Machine-learning estimates, not calculations

Within surrogate HSE, the Te-O pair (Te_Si–O_i) in 4H-SiC [P63mc] is found to have a binding energy Eb for neutral defects (positive = bound) of 1.9 eV.
Within estimated HSE, the C-Ni pair (C_Hf–Ni_i) in baddeleyite-type HfO2 is found to have a binding energy Eb for n-type limit, EF = Ec (positive = bound) of 2.39 eV.